Machine-learning estimates, not calculations

formula	method	ideal work of separation (W_sep) [J/m²]
I222 Ag2BaSnSe4(010) on I4/mcm KInTe2(100)	surrogate r2SCAN+rVV10	0.69
orthorhombic Pd7Se4(010)/cubic Nb3Ge(110)	surrogate r2SCAN+rVV10	4.52
tetragonal BaNb4O6(100)/bcc Ta(110)	surrogate r2SCAN+rVV10	3.55